These calculated values have been blurred a little, so none is exact

Formula; Space group; System; Method; Remark; Result
Si; -; diffusing He interstitials carrying total charge 0, diamond-cubic; approximate r2SCAN; -; migration enthalpy (in all three dimensions) 0.88 eV
HfO2; Pca21; Mn migration by the interstitial mechanism, polar orthorhombic, charge +3, unpaired electrons: 4; approximate r2SCAN; r2SCAN's barrier changed by +0.44 eV from the smaller supercell to the larger, so it may not be converged in the cell's size; migration barrier (along [0 0 1]) 2.54 eV